Rough figures, taken from calculations and perturbed at random

HfO2 in Pca21, Al on Hf's site next to Ta on Hf's site
functional: approximate HSE06
remark: some electrons of Al_Hf–Ta_Hf(-4) may be the host's own; Al_Hf–Ta_Hf(-4) may not be converged; some electrons of Ta_Hf(-3) may be the host's own
pair binding energy (Al_Hf(-1) + Ta_Hf(-3) → Al_Hf–Ta_Hf(-4)): -0.4 eV

4H-SiC, substitutional N on the C site directly beside H at an interstitial site
functional: approximate HSE06
binding energy (positive if they attract) (N_C(+1) + H_i(+1) → N_C–H_i(+2)): -0.41 eV

crystalline InGaZnO4, with Ga and Zn ordered in rows, nearest-neighbor pair of substitutional Sn on the Ga sublattice and Sn on the Ga site
functional: approximate HSE06
binding energy for Sn_Ga(+1) + Sn_Ga(+1) → Sn_Ga–Sn_Ga(+2): -0.9 eV

θ-Al2O3 in C2/m, single N atom replacing O with a single Hf atom replacing Al as its nearest neighbour
functional: approximate HSE06
binding energy (positive if they attract) (Hf_Al(0) + N_O(-1) → Hf_Al–N_O(-1)): 0.91 eV

silicon, N_i defect and an extra N atom between lattice sites on neighbouring sites
functional: approximate HSE06
equilibrium binding energy at the conduction band's bottom: 3.94 eV

β-Ga2O3, Li on Ga's site next to a vacancy of O
functional: approximate HSE06
energy lowering upon pairing, Li_Ga(0) + v_O(+2) → Li_Ga–v_O(+2): 1 eV

monoclinic ZrO2, C atom occupying an O site paired with Y in place of one Zr atom
functional: approximate HSE06
remark: C_O–Y_Zr(+5) may not be converged; C_O(+6) may not be converged
energy released by the reaction C_O(+6) + Y_Zr(-1) → C_O–Y_Zr(+5): 1.48 eV

zinc-blende CdTe in F-43m, Cd monovacancy in the first coordination shell of the F-on-Te substitution
functional: approximate HSE06
binding energy (attraction positive) for F_Te(+1) + v_Cd(0) → F_Te–v_Cd(+1): 0.83 eV

quartz (SiO2) in P3221, Zr occupying one Si site immediately neighbouring a single H interstitial
functional: approximate HSE06
binding energy (positive if they attract) (Zr_Si(0) + H_i(-1) → Zr_Si–H_i(-1)): 0.84 eV

bixbyite In2O3, substitutional magnesium on the indium sublattice paired with a missing oxygen atom
functional: approximate HSE06
neutral complex dissociation energy: 2.73 eV

hexagonal La2O3, nearest-neighbor pair of a Ge_La substitution and substitutional aluminum on the lanthanum sublattice
functional: approximate HSE06
fixed-charge binding energy (q = +1): -0.01 eV

zircon, ZrSiO4, F on O's site next to Y on Zr's site
functional: approximate HSE06
remark: the host may rearrange around F_O–Y_Zr(-2); the host may rearrange around F_O(-1)
stabilization energy of the pair in F_O(-1) + Y_Zr(-1) → F_O–Y_Zr(-2): -0.13 eV

beta-Si3N4, nearest-neighbour pair of a vacant Si site and the H interstitial
functional: approximate HSE06
remark: the host may rearrange around v_Si–H_i(+1); v_Si can rearrange into a lower defect
binding energy (positive if they attract) (v_Si(0) + H_i(+1) → v_Si–H_i(+1)): 1.91 eV

rock-salt MgO, N on the O site beside a F_O substitution
functional: approximate HSE06
binding energy of the pair in charge state 0: 0.98 eV

HfZrO4 in Pc, nearest-neighbor pair of fluorine on the oxygen site and carbon replacing an oxygen atom, an ordered alloy
functional: approximate HSE06
remark: the host may rearrange around C_O–F_O(+7); C_O–F_O(+7) may not be converged; the host may rearrange around C_O(+6); C_O(+6) may not be converged
charge-conserving binding energy for C_O(+6) + F_O(+1) → C_O–F_O(+7): -1.14 eV

Ge-I, F interstitial beside substitutional Bi on the Ge sublattice
functional: approximate HSE06
binding energy (Fermi level at the valence band's top): 0.31 eV